# Output of a DFT surrogate for possibly hypothetical materials

crystal, symmetry, functional, remark, top zone-centre optical mode [1/cm]
cuspidine-type Gd4Al2O9, -, ML-r²SCAN, without LO-TO splitting, 886
SrSc2S4, Pnma, ML-r²SCAN, without LO-TO splitting, 380
BeAlO(PO4), Pnma, ML-r²SCAN, without LO-TO splitting, 1273
cesium gallium telluride (CsGaTe2), P6_3mc, ML-r²SCAN, without LO-TO splitting, 231